Machine-learning estimates, not calculations

1. dysprosium dihydride (110) (Fm-3m)/MgBe2N2(0001) (P-3m1): ML-predicted r²SCAN+rVV10 (remark: this method failed a lab check: work of separation) W_sep 0.9 J m⁻²
2. Si3Ge(112) (P-4m2) [diamond structure (110)]/Ho2O2Se(01-11) (P-3m1): ML-predicted r²SCAN+rVV10 W_sep 1.3 J m⁻²
3. RbLaO2(10-14) (R-3m)/magnesium silicide (110) (Fm-3m): ML-predicted r²SCAN+rVV10 W_sep 0.8 J m⁻²
4. gallium phosphide (100) (F-43m)/thorium oxysulfide (001) (P4/nmm): ML-predicted r²SCAN+rVV10 W_sep 1 J m⁻²
5. I-42d MgGeAs2(001) on F-43m AlAs(110): ML-predicted r²SCAN+rVV10 W_sep 1.4 J m⁻²
6. P4/nmm TaMoN(001) on Pm-3m PrB6(111): ML-predicted r²SCAN+rVV10 W_sep 1.5 J m⁻²
7. Pnma Pt2Ge3(100) on P63/mmc Nb2AlC(0001): ML-predicted r²SCAN+rVV10 W_sep 4 J m⁻²
8. tantalum(111) (Im-3m)/chromium tetraboride (001) (Pnnm): ML-predicted r²SCAN+rVV10 W_sep 5 J m⁻²